Output of a DFT surrogate for known or invented materials (not calculations):

With ML-r2SCAN+rVV10 with HSE06 band edges, we obtain for 1L PdS2 in contact with IrO2 (110) (remark: this method failed a lab check) an electron barrier of 1.14 eV.
Calculations on 1L WSi2N4 in contact with RuO2 (110) with ML-r2SCAN+rVV10 with HSE06 band edges (remark: this method failed a lab check) yield an electron barrier of 2.06 eV.
Calculations on monolayer BiOI on ZrSiS with ML-r2SCAN+rVV10 with HSE06 band edges (remark: this method failed a lab check) yield an electron barrier of 0.03 eV.
With ML-r2SCAN+rVV10 with HSE06 band edges, we obtain for 1L Bi2Te3 in contact with Ir (111) (remark: this method failed a lab check) an electron barrier of -0.59 eV.
With ML-r2SCAN+rVV10 with HSE06 band edges, we obtain for 1L PtTe2 in contact with PdBi2 (remark: this method failed a lab check) an electron barrier of 0.54 eV.
With ML-r2SCAN+rVV10 with HSE06 band edges, we obtain for 1L WSi2N4 in contact with CoSi2 (111) (remark: this method failed a lab check) an electron barrier of 1.93 eV.
Calculations on monolayer PtTe2 on RuAl(110) with ML-r2SCAN+rVV10 with HSE06 band edges (remark: this method failed a lab check) yield an electron barrier of 0.96 eV.
Calculations on 1L Bi2Te3 in contact with VSe2 with ML-r2SCAN+rVV10 with HSE06 band edges (remark: this method failed a lab check) yield an electron barrier of 0.03 eV.
With ML-r2SCAN+rVV10 with HSE06 band edges, we obtain for 1L Bi2Se3 in contact with Ir (100) (remark: this method failed a lab check) an electron barrier of -0.50 eV.
With ML-r2SCAN+rVV10 with HSE06 band edges, we obtain for 1L SnSe2 in contact with Tl (0001) (remark: this method failed a lab check) an electron barrier of 0.04 eV.
Calculations on 1L PdSe2 in contact with Ni (111) with ML-r2SCAN+rVV10 with HSE06 band edges (remark: this method failed a lab check) yield an electron barrier of 1.03 eV.
Calculations on 1L SnSe in contact with Co (0001) with ML-r2SCAN+rVV10 with HSE06 band edges (remark: this method failed a lab check) yield an electron barrier of 0.72 eV.
Calculations on 1L ZrSe3 in contact with Ru (0001) with ML-r2SCAN+rVV10 with HSE06 band edges (remark: this method failed a lab check) yield an electron barrier of 0.18 eV.
With ML-r2SCAN+rVV10 with HSE06 band edges, we obtain for 1L Sb2Te3 in contact with NbSe2 (remark: this method failed a lab check) an electron barrier of 0.55 eV.
Calculations on 1L SnS2 in contact with Cu3Au (111) with ML-r2SCAN+rVV10 with HSE06 band edges (remark: this method failed a lab check) yield an electron barrier of 0.18 eV.
Calculations on 1L SnSe2 in contact with Al (110) with ML-r2SCAN+rVV10 with HSE06 band edges (remark: this method failed a lab check) yield an electron barrier of 0.43 eV.
Calculations on 1L MoS2 in contact with IrTe2 with ML-r2SCAN+rVV10 with HSE06 band edges (remark: this method failed a lab check) yield an electron barrier of 0.79 eV.
With ML-r2SCAN+rVV10 with HSE06 band edges, we obtain for 1L HfS2 in contact with ZrTe2 (remark: this method failed a lab check) an electron barrier of 0.29 eV.
With ML-r2SCAN+rVV10 with HSE06 band edges, we obtain for monolayer GaTe on Ti2CCl2 (remark: this method failed a lab check) an electron barrier of 1.13 eV.
Calculations on 1L PdSe2 in contact with Os (0001) with ML-r2SCAN+rVV10 with HSE06 band edges (remark: this method failed a lab check) yield an electron barrier of 1.10 eV.
With ML-r2SCAN+rVV10 with HSE06 band edges, we obtain for monolayer WS2 on TaC(100) (remark: this method failed a lab check) an electron barrier of 0.22 eV.
With ML-r2SCAN+rVV10 with HSE06 band edges, we obtain for 1L SnSe in contact with Au (111) (remark: this method failed a lab check) an electron barrier of 1.02 eV.
With ML-r2SCAN+rVV10 with HSE06 band edges, we obtain for 1L MoS2 in contact with Bi (0001) (remark: this method failed a lab check) an electron barrier of 0.18 eV.
Calculations on monolayer h-BN on TaS2 with ML-r2SCAN+rVV10 with HSE06 band edges (remark: this method failed a lab check) yield an electron barrier of 3.99 eV.
With ML-r2SCAN+rVV10 with HSE06 band edges, we obtain for monolayer BiOCl on Al(110) (remark: this method failed a lab check) an electron barrier of -0.41 eV.
Calculations on monolayer BiOCl on Ru(11-20) with ML-r2SCAN+rVV10 with HSE06 band edges (remark: this method failed a lab check) yield an electron barrier of -0.35 eV.
With ML-r2SCAN+rVV10 with HSE06 band edges, we obtain for 1L PtSe2 in contact with Rh (110) (remark: this method failed a lab check) an electron barrier of 1.09 eV.
With ML-r2SCAN+rVV10 with HSE06 band edges, we obtain for 1L WSSe (Se side down) in contact with Ir (111) (remark: this method failed a lab check) an electron barrier of 1.15 eV.
With ML-r2SCAN+rVV10 with HSE06 band edges, we obtain for 1L ZrNCl in contact with RuAl (110) (remark: this method failed a lab check) an electron barrier of 0.16 eV.
With ML-r2SCAN+rVV10 with HSE06 band edges, we obtain for 1L MoSSe (S side down) in contact with ZrC (100) (remark: this method failed a lab check) an electron barrier of 0.13 eV.
Calculations on 1L Sb2Te3 in contact with Zn (0001) with ML-r2SCAN+rVV10 with HSE06 band edges (remark: this method failed a lab check) yield an electron barrier of -0.18 eV.
Calculations on 1L PdS2 in contact with Au (100) with ML-r2SCAN+rVV10 with HSE06 band edges (remark: this method failed a lab check) yield an electron barrier of 0.56 eV.